Predictions of a model fitted to DFT for possibly hypothetical materials (not calculations):

| formula | space group | system | functional | ionisation energy [eV] |
|---|---|---|---|---|
| K2HgS | P4/mmm | (113) surface | ML-r²SCAN | 3.4 |
| Cd3SeS2 | Immm | (130) surface | ML-r2SCAN+rVV10 | 5.5 |
| orthorhombic strontium metaniobate (SrNb<sub>2</sub>O<sub>6</sub>) | Pnma, orthorhombic | (210)-oriented surface | ML-r²SCAN | 6.2 |
| Sr2GaRuO6 | I4/m | (120) surface | ML-r²SCAN | 4.6 |
| orthorhombic germanium monoselenide (GeSe) | Pnma, orthorhombic | (001)-oriented surface | ML-r2SCAN+rVV10 | 5.0 |
| (20-1) monoclinic NbWO<sub>4</sub>F<sub>3</sub> surface | C2, monoclinic | - | ML-r2SCAN+U+rVV10 | 9.2 |
| (101) orthorhombic K<sub>2</sub>MgTiS<sub>4</sub> surface | Fddd, orthorhombic | - | ML-r2SCAN+rVV10 | 5.0 |
| Na2Se·5H2O | Cmcm | (021) surface | ML-r2SCAN+U | 4.8 |
| Li2(BF4)F | C2/c | (11-1) surface | ML-r2SCAN+rVV10 | 9.1 |
| (110) orthorhombic CsInO<sub>2</sub> surface | Pna2<sub>1</sub>, orthorhombic | - | ML-r²SCAN | 3.3 |
| (010) monoclinic K<sub>2</sub>ZrSn<sub>2</sub>O<sub>7</sub> surface | C2/c, monoclinic | - | ML-r²SCAN | 4.9 |
| (010) orthorhombic Bi<sub>3</sub>InS<sub>6</sub> surface | Cmc2<sub>1</sub>, orthorhombic | - | ML-r2SCAN+rVV10 | 6.2 |